TiN(001)–YPO4(100) interface by ML-r²SCAN+rVV10 (remark: this method failed a lab check) => work of separation 0.77 J/m²